Formula & Symmetry & System & Method & Remark & Acceptor ionization energy (-1/0) [eV] \\
\hline
monoclinic Sr$_{3}$B$_{2}$S$_{6}$ & C2/c & Be$_\text{B}$ & ML-r²SCAN with HSE06 band edges & further charges may be stable & 0.8 \\
tetragonal ZnGa$_{2}$Te$_{4}$ & I$\bar{4}$ & Li$_\text{Zn}$ & ML-DD-RSH-CAM & further charges may be stable & 0.0 \\
trigonal RbGaMo$_{2}$O$_{8}$ & P$\bar{3}$m1 & N$_\text{O}$ & ML-DFT-HSE06 & further charges may be stable & 2.6 \\
rhombohedral Li$_{4}$Zr$_{3}$S$_{8}$ & R$\bar{3}$m & Zr$_\text{S}$ & ML-r²SCAN+rVV10 with HSE06 band edges & further charges may be stable & 2.0 \\
monoclinic RuPSe & P2$_{1}$/c & N$_\text{Se}$ & ML-r²SCAN with HSE06 band edges & further charges may be stable & 0.4 \\
rhombohedral Co$_{2}$Ge$_{3}$S$_{3}$ & R$\bar{3}$ & As$_\text{S}$ & ML-r²SCAN with HSE06 band edges & further charges may be stable & 0.0 \\
monoclinic Ba$_{2}$NbN$_{3}$ & C2/c & V$_\text{N}$ & ML-DFT-HSE06 & further charges may be stable & 2.9 \\
Mo3S7 & C2 & Zr on S's site & ML-r²SCAN+rVV10 with HSE06 band edges & further charges may be stable & 1.0 \\
cubic ordered GaAs$_{0.75}$P$_{0.25}$ & P$\bar{4}$3m & P$_\text{i}$ & ML-r²SCAN with HSE06 band edges & further charges may be stable & 0.9 \\
high-temperature monoclinic BiPO$_{4}$ & - & N$_\text{O}$ & ML-DFT-HSE06 & further charges may be stable & 1.7 \\
tetragonal Li$_{4}$ZrNpV$_{2}$Se$_{8}$ & I4/mmm & v$_\text{Li}$ & ML-DFT-HSE06 & further charges may be stable & 0.1 \\
monoclinic As$_{2}$Se$_{3}$ & C2/m & Ge$_\text{As}$ & ML-r²SCAN+rVV10 with HSE06 band edges & further charges may be stable & 0.5 \\
triclinic Bi$_{2}$S$_{6}$O$_{21}$ & P$\bar{1}$ & In$_\text{Bi}$ & ML-r²SCAN with HSE06 band edges & further charges may be stable & 3.8 \\
tetragonal CdGeP$_{2}$ & I$\bar{4}$2d & Al$_\text{Ge}$ & ML-r²SCAN with HSE06 band edges & further charges may be stable & 0.0 \\
orthorhombic In$_{2}$TeSe$_{2}$ & Immm & Se$_\text{i}$ & ML-r²SCAN+rVV10 with HSE06 band edges & further charges may be stable & 1.1 \\
orthorhombic Li$_{3}$BSe$_{3}$ & Pnma & Be$_\text{B}$ & ML-DD-RSH-CAM & further charges may be stable & 1.4 \\
monoclinic ordered K$_{0.5}$Li$_{0.5}$NH$_{2}$SO$_{3}$ & P2$_{1}$ & Li$_\text{i}$ & ML-r²SCAN with HSE06 band edges & further charges may be stable & 5.6 \\
cubic La$_{2}$(CO$_{3}$)$_{3}$ & I2$_{1}$3 & V$_\text{O}$ & ML-r²SCAN with HSE06 band edges & further charges may be stable & 6.0 \\
ZrSiO4 & I41/amd & Gd on Zr's site & ML-r²SCAN with HSE06 band edges & further charges may be stable; 4f levels left out & 0.7 \\
monoclinic Lu(SeO$_{3}$)F & P2$_{1}$/m & H$_\text{i}$ & ML-DD-RSH-CAM & further charges may be stable & 4.8 \\
orthorhombic Cu$_{3}$GaSe$_{3}$ & Pnma & Bi$_\text{Se}$ & ML-r²SCAN with HSE06 band edges & further charges may be stable & 0.2 \\
hexagonal Ge$_{9}$N$_{10}$ & P6$_{3}$/m & Si$_\text{N}$ & ML-r²SCAN with HSE06 band edges & further charges may be stable & 2.0 \\
tetragonal BaCuSeF & P4/nmm & V$_\text{F}$ & ML-DD-RSH-CAM & further charges may be stable & 3.2 \\
tetragonal BaS$_{3}$ & P$\bar{4}$2$_{1}$m & As$_\text{S}$ & ML-DD-RSH-CAM & further charges may be stable & 1.5 \\
SrSnTeO6 & P312 & Cl on O's site & ML-r²SCAN with HSE06 band edges & further charges may be stable & 3.8 \\
Al2SiTe & I-42d & Co on Al's site & ML-DFT-HSE06 & further charges may be stable & 0.6 \\
orthorhombic Sr$_{2}$MgBiSb & Cmc2$_{1}$ & Na$_\text{Sr}$ & ML-DFT-HSE06 & further charges may be stable & 0.0 \\
La6Si2Ge7S24 & P-1 & N on S's site & ML-DFT-HSE06 & further charges may be stable & 0.6 \\
tetragonal AgAlS$_{2}$ & I$\bar{4}$2d & V$_\text{Ag}$ & ML-r²SCAN with HSE06 band edges & further charges may be stable & 0.4 \\
MgAl2S4 & R-3m & Zn on Al's site & ML-r²SCAN+rVV10 with HSE06 band edges & further charges may be stable & 0.8 \\
Bi2O3 & Pccn & Fe on Bi's site & ML-DFT-HSE06 & further charges may be stable & 2.0 \\
cubic K$_{4}$Pa$_{3}$UO$_{12}$ & Im$\bar{3}$m & Al$_\text{Pa}$ & ML-DFT-HSE06 & further charges may be stable & 1.1 \\